At the ML-r2SCAN+rVV10 level, BaMg2Sb2(0001) (P-3m1)/InGaO3(0001) (P6_3/mmc) (remark: this method failed a lab check) shows a work of separation of 1.30 J/m².

According to ML-r2SCAN+rVV10, AlGaAs2(001) (P-4m2) [zincblende (100)]/ZrO2(111) (Fm-3m) (remark: this method failed a lab check) has a work of separation of 0.67 J/m².

At the ML-r2SCAN+rVV10 level, NbFeSb(110) (F-43m)/MgBe2N2(10-11) (P-3m1) (remark: this method failed a lab check) shows a work of separation of 1.05 J/m².

According to ML-r2SCAN+rVV10, Te(10-10) (P3_121)/Nb3S4(10-10) (P6_3/m) (remark: this method failed a lab check) has a work of separation of 1.16 J/m².

At the ML-r2SCAN+rVV10 level, W5Si3(110) (I4/mcm)/Al2O3(0001) (R-3c) (remark: this method failed a lab check) shows a work of separation of 1.69 J/m².

At the ML-r2SCAN+rVV10 level, Pnma PtSi(100) on R-3 Pd20Te7(11-20), fit 2 (remark: this method failed a lab check) shows a work of separation of 2.80 J/m².

According to ML-r2SCAN+rVV10, SrMnO3(100) (Pm-3m)/BeSiN2(010) (Pna2_1) (remark: this method failed a lab check) has a work of separation of 3.02 J/m².

At the ML-r2SCAN+rVV10 level, LiOH(001) (P4/nmm)/PbSe(100) (Fm-3m) (remark: this method failed a lab check) shows a work of separation of 0.29 J/m².

At the ML-r2SCAN+rVV10 level, Fm-3m Al(110) on I41/a CaWO4(101) (remark: this method failed a lab check) shows a work of separation of 0.66 J/m².

At the ML-r2SCAN+rVV10 level, NbFeSb(110) (F-43m)/CdCl2(0001) (R-3m) (remark: this method failed a lab check) shows a work of separation of 0.46 J/m².

According to ML-r2SCAN+rVV10, Fm-3m NbN(100) on Imma MgB7(001) (remark: this method failed a lab check) has a work of separation of 2.21 J/m².

According to ML-r2SCAN+rVV10, Cr(110) (Im-3m)/GaF3(01-12) (R-3c) (remark: this method failed a lab check) has a work of separation of 1.77 J/m².